Machine-learning estimates, not calculations

Within ML-estimated r2SCAN, I migration by the vacancy mechanism in HfO2 (space group P21/c) (monoclinic, on O's site, paired with a vacancy of O, charge +1) is found to have a migration barrier of 3.2 eV.